Approximate values from a learned model for materials that may not exist (not simulated directly):

Tl(0001) on LaAlO3(11−20) (rhombohedral perovskite structure) / ML-r²SCAN+rVV10 with HSE06 band edges / electron barrier 1.3 eV